Estimates from a network trained on simulations for materials that may not exist

amorphous Ta74O26 at 1.683 g/cm³ by ML-r²SCAN+rVV10 (remark: a learned potential made the glass) -> tensile modulus 146 GPa
monoclinic Gd1 Li1 Mo2 S8 in #13 by ML-r2SCAN meta-GGA -> bulk modulus 32.5 GPa
film of Fd3̄m C(100) on Fddd Sc₂Se₃(001), lattice match 2 by ML-r²SCAN+rVV10 with HSE06 band edges -> hole barrier from C into Sc₂Se₃ -0.24 eV
melt-quenched amorphous Si₀.₁₁As₀.₄₆Se₀.₄₃ by ML-r²SCAN+D3 (remark: a learned potential made the glass) -> form. energy -0.08 eV/atom